BaTiO<sub>3</sub>(100) [P4mm] covered by TeO<sub>2</sub>(110) [P4<sub>1</sub>2<sub>1</sub>2] | ML-r²SCAN+rVV10 with HSE06 band edges | valence band discontinuity ΔE<sub>v</sub> (positive if higher in the film): 0.46 eV
triclinic O<sub>5</sub>H<sub>12</sub>CuIRh<sub>2</sub>Se (space group P-1, no. 2) | ML-r²SCAN and r²SCAN+rVV10 | high-frequency dielectric constant ε<sub>∞</sub>: 4.69
orthorhombic Ta<sub>6</sub>In<sub>5</sub>Fe(011) surface (space group Immm, no. 71) | ML-r²SCAN | E<sub>vac</sub> − E<sub>F</sub>: 4.22 eV
Bi3CaSrTl (space group Cmcm) | ML-r²SCAN+rVV10 | formation energy from the elements: -0.60 eV per atom
Li5Zr2F13 (space group C2/m) | ML-r²SCAN | static k value: 8.1
Sr2La3Zr24Ta3AsPd4 (space group P-62m) | ML-HSE06 | estimated energy gap: 0.00 eV
Si/AlAs0.9375P0.0625 on GaAs(001) | ML-HSE06 + spin-orbit coupling (remark: this method failed a lab check) | valence band discontinuity ΔE<sub>v</sub> (positive if higher in the first layer): 0.47 eV
rhombohedral KYSe<sub>2</sub> (space group R-3m, no. 166), neutral Va<sub>Se</sub>, Se-rich | ML-r²SCAN+rVV10 | defect formation energy: 5.10 eV
cubic CaB<sub>6</sub>(100) surface (space group Pm-3m, no. 221) | ML-r²SCAN | surface formation energy: 2.36 J m-2
monoclinic SrMn<sub>2</sub>PN<sub>2</sub> (space group P2<sub>1</sub>, no. 4) | ML-r²SCAN | bulk resistivity at room temperature: 116 μΩ cm
triclinic BaBi<sub>4</sub>Ti<sub>4</sub>O<sub>15</sub> (space group P1, no. 1) | ML-r²SCAN | high-frequency dielectric constant ε<sub>∞</sub>: 5.89
CrS3 (space group P21/c) | ML-r²SCAN+rVV10 | bulk elastic modulus: 33.4 GPa
Nb<sub>3</sub>IrS<sub>8</sub> in bilayer form | ML-r²SCAN+rVV10 (remark: this method failed a lab check) | work of separation: 0.354 J m-2
triclinic CaCu<sub>8</sub>Si<sub>2</sub>PdRuPt<sub>3</sub> (space group P1, no. 1) | ML-r²SCAN | formation energy from the elements: -0.31 eV per atom
monoclinic Y<sub>2</sub>Mg<sub>8</sub>Zn<sub>2</sub>Te<sub>5</sub> (space group C2, no. 5) | ML-r²SCAN | estimated energy gap: 0.00 eV
TiTaNb6 (space group Amm2), (010) surface | ML-r²SCAN+rVV10 | E<sub>vac</sub> − E<sub>F</sub>: 4.69 eV
monoclinic SrZrGeO<sub>5</sub> (space group C2/c, no. 15) | ML-HSE06 | high-frequency dielectric constant ε<sub>∞</sub>: 3.39
LiTaO2 (space group P63/mmc) | ML-r²SCAN | effective mass (holes): 0.72 m0
monoclinic Ca<sub>8</sub>NiIn<sub>2</sub> (space group C2/m, no. 12) | ML-r²SCAN | formation energy from the elements: -0.24 eV per atom
interface of AlAs<sub>1−x</sub>Sb<sub>x</sub> (x = 0.75) with Hg<sub>0.4375</sub>Cd<sub>0.125</sub>Mg<sub>0.4375</sub>S<sub>0.75</sub>Se<sub>0.25</sub> (substrate: GaSb(001)) | ML-HSE06 + spin-orbit coupling (remark: this method failed a lab check) | valence band discontinuity ΔE<sub>v</sub> (positive if higher in the first layer): 1.19 eV
orthorhombic K<sub>3</sub>NbSe<sub>4</sub> (space group Pnma, no. 62), F<sub>Se</sub>, growth conditions giving the lowest defect formation energy | ML-r²SCAN+rVV10 with HSE06 band edges (remark: further charges may be stable) | E<sub>form</sub> (E<sub>F</sub> at midgap): 0.97 eV
glassy Te<sub>46</sub>P<sub>35</sub>Nb<sub>19</sub> | ML-r²SCAN+rVV10 (remark: a learned potential made the glass) | energy of formation: -0.14 eV per atom
amorphous H28Sc40N26O6 at 1.854 g/cm³ | ML-r²SCAN+rVV10 (remark: a learned potential made the glass) | energy of formation: -1.75 eV per atom
amorphous Fe48C33H19 at 2.052 g/cm³ | ML-r²SCAN+rVV10 (remark: a learned potential made the glass) | energy of formation: 0.42 eV per atom
tetragonal LaRuTeN (space group P4/nmm, no. 129) | ML-r²SCAN | bulk elastic modulus: 100 GPa
tetragonal FrRb<sub>2</sub>TeF (space group P4/mmm, no. 123) | ML-r²SCAN+rVV10 | estimated energy gap: 2.22 eV
monoclinic La<sub>5</sub>O<sub>4</sub>(TeO<sub>3</sub>)<sub>2</sub>I<sub>3</sub> (space group C2/m, no. 12) | ML-r²SCAN+U and HSE06 | static k value: 18.1
tetragonal CsMgAs (space group P4/nmm, no. 129) | ML-r²SCAN+rVV10 | modulus of rigidity (G): 16.0 GPa
orthorhombic Ba<sub>2</sub>CuO<sub>3</sub>(001) surface (space group Immm, no. 71), from the bulk band edges | ML-r²SCAN+U | ionisation energy: 2.25 eV
Hf3TiSn4 (space group P-3m1) | ML-r²SCAN | estimated energy gap: 0.00 eV
ErPt<sub>3</sub>/Si(001) metal-semiconductor junction, with P segregation | ML-r²SCAN with HSE06 band edges (remark: this method failed a lab check; 4f levels left out) | Φ<sub>Bn</sub>: 0.47 eV
MgSn2O3 (space group Pnma), Ce on Sn's site, in the growth that favours it most | ML-r²SCAN with HSE06 band edges (remark: further charges may be stable) | E<sub>form</sub> (E<sub>F</sub> at midgap): 2.12 eV